Estimates, from a fitted model

For each compound: ML-estimated melting point [kelvin]; ML-estimated bulk modulus [gigapascals]; ML-estimated hardness H [GPa]; ML-estimated highest phonon frequency [wavenumbers]
Nd₂P₁₇ = 1175 52 5.7 511
iron(III) sulfide (Fe₂S₃) = 1193 62 3.0 409
triclinic Li₂S₂O₇ (P1̄) = 660 27.4 2.0 1274
NaGe₂ = 802 37.2 2.3 259